Formula; Space group; Theory; Interband ε2 at 1.5 eV
Sc3Ag; Cmcm; ML-r²SCAN; 21.6
Ni4CuAl5; P4/mmm; ML-r²SCAN; 6.9
Hf6In3Ga3B6Pd5Ru15; P4mm; ML-r²SCAN; 22.4
Ca2Pd4GeB3; P-4m2; ML-r²SCAN; 20.7
NbW3Te6Se2; Pmm2; ML-r2SCAN+rVV10; 5.49
Sc4AlCu3; Pmm2; ML-r²SCAN; 20.2
F2RhInAl4; Amm2; ML-r²SCAN; 16.0
Ti2Ru5Ni4; Pbam; ML-r²SCAN; 50.1
Ca2Ag17; R-3m; ML-r²SCAN; 7.6
AgAs14Mo; P4/mmm; ML-r²SCAN; 35.0
BaMg2SNi; P4/mmm; ML-r²SCAN; 7.1
NiCa4Zn5; P4/mmm; ML-r²SCAN; 7.7
Ta2Pt3Al; P6_3/mmc; ML-r²SCAN; 28.9
BaZn3Ga2; Cmcm; ML-r²SCAN; 37.1
La3Cu8Sn; P3m1; ML-r²SCAN; 33.2
Mg6AuSn; P-6m2; ML-r²SCAN; 43.2
Hf2CuSb3; P-4m2; ML-r²SCAN; 19.1
Ca3Ga3Al; C2/m; ML-r²SCAN; 21.0
Y3Al2B2N3; I4/mmm; ML-r²SCAN; 8.7
Ba2Rh4Sb3As; Amm2; ML-r²SCAN; 16.0
Rh3In2Sn; P-3m1; ML-r²SCAN; 12.8
Ca2ScPd2; P3m1; ML-r²SCAN; 15.4
Ca2Cu3Ti4Al; P-4m2; ML-r²SCAN; 24.0
Zr2MoNi; R-3m; ML-r²SCAN; 33.3
Sr2In3Al; Fmmm; ML-r²SCAN; 24.5
Y3Mg3Pt2Al; P-62m; ML-r²SCAN; 23.4
La15Cu4Ni6; I-4; ML-r²SCAN; 29.2
Hf4TaRu5; P4/mmm; ML-r²SCAN; 21.3
Y2Ir3AgSi4; P-4m2; ML-r²SCAN; 21.0
Ca3Mg4Ti8Sn18; I4/mmm; ML-r²SCAN; 27.7
La6AgSn16Rh9Au3; R3c; ML-r²SCAN; 19.6
LiWMoAl2B2; Cmcm; ML-r²SCAN; 12.5